Approximate values: calculated results with some random noise added.

The value we adopt for the approximate HSE06 hybrid DFT migration barrier along [0 0 1] of Cl migration by the vacancy mechanism in GeO2 (P3121, α-quartz, on O's site, paired with a vacancy of O, charge +3) (remark: The guest and the vacancy have formal charges of one sign, so they may repel, and be kept together only by the definition) is 3.1 eV.
In the case of a N atom occupying an O lattice site neighboring a vacant O site in HfO<sub>2</sub> (No. 29) (remark: a level of N_O–v_O may be missing), the trap level E<sub>t</sub> − E<sub>v</sub> (0/−) from approximate HSE06 hybrid DFT is 4.41 eV.
Next is the Σ5(210) GB of Cu with the loose-site Cu atom replaced by S, where approximate r2SCAN meta-GGA puts the segregation energy normalized by the number of defects at about -1.52 eV.
For tetragonal Cu<sub>2</sub>WS<sub>4</sub>(001) deposited on orthorhombic MgGeN<sub>2</sub>(010), we find the approximate r²SCAN+rVV10 work of separation (WoS) to be about 0.6 J/m2.
Entry for N on O's site next to O on N's site in Si2N2O (Cmc21): approximate HSE06 hybrid DFT E<sub>b</sub> (energy released on pairing) for neutral defects = 2.93 eV.
Applied to Sc on Mg's site next to a vacancy of O in MgO (Fm-3m), approximate PBE0 gives the E<sub>b</sub> (energy released on pairing) for Sc<sub>Mg</sub> (q = +1) + Va<sub>O</sub> (q = 0) -> (Sc<sub>Mg</sub>–Va<sub>O</sub>) (q = +1) as about 0.13 eV.
Approximate HSE06 hybrid DFT metastable trap depth E<sub>c</sub> − E<sub>t</sub> (2+/+) for a Si atom occupying an Al lattice site neighboring a Si atom occupying an Al lattice site in theta-Al<sub>2</sub>O<sub>3</sub>: about 0.74 eV.
The approximate r2SCAN meta-GGA value of the ΔE for solute transfer (bulk In<sub>0.5</sub>Ga<sub>0.5</sub>P → bulk In<sub>0.5</sub>Al<sub>0.5</sub>P) for Sn substituting for Al, Ga or In at the In<sub>0.5</sub>Al<sub>0.5</sub>P/In<sub>0.5</sub>Ga<sub>0.5</sub>P(001) interface (1.55×10¹⁴/cm²) is about 0.1 eV.
For a system consisting of a vacancy of B next to a vacancy of N in BN (F-43m), the approximate r2SCAN meta-GGA trap level E<sub>t</sub> − E<sub>v</sub> (−/2−) is about 2.39 eV.
Here the three-dimensional migration energy for Sn hopping between interstitial positions in Al<sub>2</sub>O<sub>3</sub> (No. 167, corundum, +4 charge state) (remark: 1 of the search's elastic bands or relaxations gave no result, which could hide a lower path; In r2SCAN a form with the displaced host atom further from the guest, or the host further rearranged, lies up to 0.4 eV below the lowest compact form) is given by approximate HSE06 hybrid DFT as 3.89 eV.
Here the three-dimensional migration energy for Mo hopping between interstitial positions in LiTaO<sub>3</sub> (No. 161, rhombohedral, +2 charge state, unpaired electrons: 2) is given by approximate r2SCAN meta-GGA as 2.31 eV.
Density functional theory with approximate r2SCAN meta-GGA puts the E<sub>seg</sub>,min for W solute in Au at 650 K at about -0.32 eV.
With the approximate r2SCAN meta-GGA functional, the three-dimensional migration energy for diffusion of the N<sub>Ge</sub>-Va<sub>Ge</sub> complex in Ge (No. 227, diamond-cubic, -2 charge state, unpaired electrons: 1) (remark: The search reached its limit of time before it had tried every likely hop, so a lower path is likelier than usual; r2SCAN's barrier changed by +0.30 eV from the smaller supercell to the larger, so it may not be converged in the cell's size; At the lowest form or the saddle a carrier is only weakly bound, and spreads over much of the supercell) works out to about 2.61 eV.
The table lists the approximate r2SCAN meta-GGA upper bound to the energy barrier for 2D migration in the (1 0 0) plane for C migration by the vacancy mechanism in Al2O3 (C2/m, θ-phase, on O's site, paired with a vacancy of O, charge 0) (remark: r2SCAN's barrier changed by +0.39 eV from the smaller supercell to the larger, so it may not be converged in the cell's size) as about 3.7 eV.
The approximate r2SCAN meta-GGA number for the E<sub>b</sub> (energy released on pairing) for Al<sub>Sn</sub> (q = -1) + Zn<sub>Sn</sub> (q = -2) -> (Al<sub>Sn</sub>–Zn<sub>Sn</sub>) (q = -3) of Al on Sn's site next to Zn on Sn's site in rutile SnO2 (P42/mnm) is -1.11 eV.
For P21/c BaO2H2(001) on P63/mmc SrAgP(0001), the approximate r²SCAN+rVV10 with HSE06 band edges E<sub>v</sub>(BaO<sub>2</sub>H<sub>2</sub>) - E<sub>v</sub>(SrAgP) is about -4.78 eV.
